Estimated by a model fitted to DFT

Crystal	Method	Remark	Work of separation W_sep [J m-2]
K2Se3 (010)/Ag2O3 (010) stack	ML-r²SCAN+rVV10	-	1.68
ZrRh3 (100)/Cu3Au (111) stack	ML-r²SCAN+rVV10	-	3.55
OsAl2 (001)/ZnSe2 (100) stack	ML-r²SCAN+rVV10	-	1.99
I4/mcm Nb5Ge3(110) on Fm-3m LaH2(110)	ML-r²SCAN+rVV10	-	1.82
Al (111)/wolframite-type InTaO4 (010)	ML-r²SCAN+rVV10	this method failed a lab check: a work of adhesion's change between two substrates	1.74